Approximate values from a learned model for materials that may not exist (not first-principles results)

tetragonal WB(001) deposited on rock-salt MgO(100) / ML-r2SCAN+rVV10 (remark: this method failed a lab check) / ideal work of separation: 1.17 J/m^2
Ga3Co on amorphous SiO2 / ML-r²SCAN (remark: a learned potential made the glass; this method failed a lab check) / EWF: 4.19 eV
C20H40CoV4O12 [P-1] / ML-r2SCAN+rVV10 / CBM effective mass: 26.4 mₑ
PbSb2S4 [Pnma, No. 62] / ML-r²SCAN / optical dielectric constant: 11.7
(110)-oriented Sr2Ge3O8 surface [C2/m, No. 12] / ML-PBEsol / ionisation energy: 5.95 eV
F-43m BP(100) on Pnma SrY2O4(100) / ML-r2SCAN+rVV10 with HSE06 band edges / E_v(BP) - E_v(SrY2O4): 2.65 eV
Cs2MgTiS4 [C2/c, No. 15] / ML-r2SCAN+rVV10 / G-modulus: 9.0 GPa
AgAlSnS4 [P4322, No. 95], Sn vacancy / ML-r2SCAN with HSE06 band edges (remark: further charges may be stable) / charge-state transition level (+1/0) referenced to the VBM: 0.70 eV
Ba3Sr3Cu8Si8 [I4mm, No. 107] / ML-r²SCAN / bulk modulus B: 61 GPa
Bi(0001) on BaF2(111) (fluorite structure) / ML-r2SCAN+rVV10 with HSE06 band edges / Schottky barrier height for electrons: 3.86 eV
Sc3Al2Pd3 [P-62m] / ML-r²SCAN / bulk modulus B: 108 GPa
MgZnSeS [R3m, No. 160], Al-on-Mg substitution / ML-HSE06 (remark: further charges may be stable) / charge-state transition level (+1/0) referenced to the VBM: 3.01 eV
two-layer TaZr2Te3 slab / ML-r2SCAN+rVV10 (remark: this method failed a lab check) / W_sep: 0.432 J/m^2
Cd5MnBr12 [C2/m, No. 12] / ML-r2SCAN+rVV10 / estimated energy band gap: 2.73 eV
YRe4B4 [P42/nmc], (001) surface / ML-r²SCAN / electron work function: 3.33 eV
Nd3GaO6 [Cmc21], (110) surface, from the bulk band edges / ML-r²SCAN (remark: 4f levels left out) / ionisation energy: 5.29 eV